Calculated results with some random noise added

baddeleyite-type HfO2, W at a site normally held by Hf paired with a vacancy on the O sublattice at nearest-neighbour distance
functional: approximate HSE06
+1/0 level below the conduction band minimum: 1.52 eV

4H-SiC, Ga on Si's site next to Si on C's site
functional: approximate HSE06
remark: Ga_Si–Si_C(+1) can rearrange into a lower defect; Ga_Si–Si_C can rearrange into a lower defect
transition level below conduction band (+1/0): 2.42 eV

wurtzite AlN, Be_Al-Be_Al pair
functional: approximate HSE06
remark: the host may rearrange around Be_Al–Be_Al(+1)
charge transition level (+1/-1) below the conduction band minimum: 5.07 eV

β-Ga2O3, nearest-neighbor pair of the Ga vacancy and Zr substituting for Ga
functional: approximate HSE06
remark: Zr_Ga–v_Ga(+2) can rearrange into a lower defect; the host may rearrange around Zr_Ga–v_Ga(+2); the host may rearrange around Zr_Ga–v_Ga(+1); Zr_Ga–v_Ga can rearrange into a lower defect
+2/+1 thermodynamic level below the CBM: 3.69 eV

m-ZrO2, complex of substitutional Ge on the Zr sublattice and a missing Zr atom
functional: approximate HSE06
remark: the host may rearrange around Ge_Zr–v_Zr(-2); Ge_Zr–v_Zr(-4) may not be converged
distance of the -2/-4 level below the conduction band: 2.63 eV

B4 ZnO, V_O defect in the first coordination shell of Cl substituting for O
functional: approximate HSE06
depth of the +3/+1 level below the CBM: 1.15 eV